ML-r2SCAN predicts that rhombohedral Ca3Ni6Pd11Pt4Au2 (space group R-3m) has a formation energy from the elements of -0.3 eV per atom. ML-revTPSS gives rhombohedral Os2Cu3 (space group R-3m) a formation energy from the elements of 0.2 eV per atom. ML-r2SCAN gives rhombohedral NiGa6TiO12 (space group R3) a formation energy from the elements of -2.2 eV per atom. ML-r2SCAN gives rhombohedral Sr3LaGdS3O15 (space group R32) a formation energy from the elements of -2.7 eV per atom.